# Estimates from a network trained on simulations for possibly hypothetical materials

- AgCuPdMg3Y3 (space group P-6, hexagonal): ML-r2SCAN heat of formation -0.40 eV/atom
- Ga2Sr3O6 (space group P3m1, trigonal): ML-r2SCAN heat of formation -2.61 eV/atom
- Pd15As2 (space group P3121, trigonal): ML-r2SCAN+rVV10 heat of formation -0.17 eV/atom
- Sn28Cr8Y3 (space group C2/m, monoclinic): ML-r2SCAN heat of formation -0.05 eV/atom
- Hf2CSe2 (space group P-3m1, trigonal): ML-r2SCAN heat of formation -1.25 eV/atom
- Sn3Ni4Sr2Sb (space group P-4m2, tetragonal): ML-r2SCAN+rVV10 heat of formation -0.45 eV/atom
- Pd9Bi14Ni (space group C2, monoclinic): ML-PBEsol heat of formation -0.22 eV/atom
- Ni2GaDy5 (space group P31m, trigonal): ML-r2SCAN heat of formation -0.40 eV/atom
- Sr11Hf5Se23 (space group P-1): ML-r2SCAN+rVV10 heat of formation -1.92 eV/atom
- Zr2BaAs2 (space group I4/mmm, tetragonal): ML-r2SCAN heat of formation -1.13 eV/atom
- Pt5FeVAl3Sc4 (space group Amm2, orthorhombic): ML-r2SCAN heat of formation -1.00 eV/atom
- In6Pd6La (space group Immm, orthorhombic): ML-r2SCAN heat of formation -0.63 eV/atom
- VMo2Au9 (space group Cmc21): ML-r2SCAN heat of formation 0.04 eV/atom
- MnSrO2 (space group P-421m, tetragonal): ML-r2SCAN+U+rVV10 heat of formation -2.48 eV/atom
- Ga3Al (space group C2/m): ML-r2SCAN heat of formation 0.11 eV/atom
- PdCu8Pb7O16 (space group C2/m, monoclinic): ML-HSE06 heat of formation -0.82 eV/atom
- Li4GaFe4S3O12F9 (space group Ibca): ML-r2SCAN+U heat of formation -2.29 eV/atom
- Sn8H3I3ClF9 (space group P21212): ML-r2SCAN heat of formation -1.54 eV/atom
- CuPtScDy (space group Pmc21, orthorhombic): ML-r2SCAN heat of formation -0.81 eV/atom
- Ag4TiGeTe3O13 (space group C2/c, monoclinic): ML-r2SCAN heat of formation -1.21 eV/atom
- BiZn5Mg (space group P4/mmm, tetragonal): ML-r2SCAN heat of formation 0.09 eV/atom
- Zn2AuCoSr (space group P-4m2, tetragonal): ML-r2SCAN heat of formation -0.23 eV/atom
- ReHf15O32 (space group P1, triclinic): ML-r2SCAN heat of formation -3.66 eV/atom
- SmCdCsF6 (space group P3, trigonal): ML-r2SCAN heat of formation -3.47 eV/atom
- AlAuNiSc (space group F-43m, cubic): ML-r2SCAN heat of formation -0.64 eV/atom
- AcIO5 (space group R-3, rhombohedral): ML-r2SCAN+D4 heat of formation -1.56 eV/atom
- Ta2Ti4Si3C3 (space group C2/c, monoclinic): ML-r2SCAN heat of formation -0.80 eV/atom
- Co5Sc (space group F-43m, cubic): ML-r2SCAN heat of formation -0.11 eV/atom
- NiHfTe2 (space group Cmce): ML-r2SCAN+rVV10 heat of formation -0.70 eV/atom
- RhNiTbAs2 (space group P4/nmm, tetragonal): ML-r2SCAN heat of formation -0.96 eV/atom
- CoNiY2 (space group R3m, rhombohedral): ML-r2SCAN+rVV10 heat of formation -0.17 eV/atom
- CdHgAsI (space group Pna21, orthorhombic): ML-r2SCAN+rVV10 heat of formation -0.27 eV/atom